Surrogate-model predictions

## Fm-3m MgO(100) on P63/mmc LaSeF(10-10)
ML-r²SCAN+rVV10 results
work of separation: 0.49 J/m²

## SrNiF₆(112̄0) covered by hexagonal CdS(101̄0)
ML-r²SCAN+rVV10 results
work of separation: 0.63 J/m²

## Pm-3m Ti3AlC(111) on Cmcm Ca3VN3(010)
ML-r²SCAN+rVV10 results
remark: this method failed a lab check: work of separation
work of separation: 1.85 J/m²

## MoSi₂(110) covered by ZrSi(010)
ML-r²SCAN+rVV10 results
work of separation: 3.31 J/m²

## Pb(100) covered by Hf₂Te(001)
ML-r²SCAN+rVV10 results
work of separation: 0.91 J/m²

## body-centered cubic W(111) covered by MgPd(110)
ML-r²SCAN+rVV10 results
work of separation: 3.15 J/m²

## Fm-3m Au(111) on C2/c Ta6S(10-1)
ML-r²SCAN+rVV10 results
work of separation: 3.37 J/m²

## Ti₂N(110) covered by ZrSi₂(010)
ML-r²SCAN+rVV10 results
work of separation: 4.23 J/m²

## LiF(100) covered by As(0001)
ML-r²SCAN+rVV10 results
remark: this method failed a lab check: work of separation
work of separation: 0.2 J/m²

## Bi₃Se₄(0001) covered by ZrSi₂(001)
ML-r²SCAN+rVV10 results
work of separation: 1.12 J/m²

## RuAl(110) on Na2O(111) (antifluorite structure)
ML-r²SCAN+rVV10 results
remark: this method failed a lab check: a work of adhesion's change between two substrates
work of separation: 0.59 J/m²

## P-4m2 AlInP2(100) [zincblende (110)] on P4/nmm ThOS(001)
ML-r²SCAN+rVV10 results
work of separation: 0.92 J/m²

## Pt(001) on YOF(0001) (rhombohedral oxyfluoride structure)
ML-r²SCAN+rVV10 results
remark: this method failed a lab check: a work of adhesion's change between two substrates
work of separation: 0.5 J/m²

## CoSi(100) covered by BaNb₇O₉(001)
ML-r²SCAN+rVV10 results
work of separation: 1.96 J/m²

## GaP(110) covered by Cr₅B₃(101)
ML-r²SCAN+rVV10 results
remark: this method failed a lab check: work of separation
work of separation: 2.94 J/m²

## Pm-3m HoMg(100) on P42/n Hf3Ge(100)
ML-r²SCAN+rVV10 results
work of separation: 2.89 J/m²